1. Na2Sn(OH)6 (space group P21/c): ML-DFT (r2SCAN) valence-band Fröhlich constant 10.2
2. Mn3 N8 Ta1 Zr3 (space group R3̄m, #166): ML-DFT (r2SCAN) interband part of Im ε(ω) at a photon energy of 3 eV 8.5
3. ordered Cd₀.₂Hg₀.₈Se₀.₈Te₀.₂ (space group Imm2, #44): ML-DFT (r2SCAN) maximum d_33 over all directions 6.8 pC/N
4. Ba3 Lu4 O9 (space group R32, #155), (0001) facet, from the bulk band edges: ML-DFT (r2SCAN) electron affinity -1.29 eV